ML-r2SCAN+rVV10 gives Y₃Mg₂Si₃Ni₆B (Cmme, No. 67) a Fermi-level DOS including spin-orbit effects of 0.588 per eV per atom.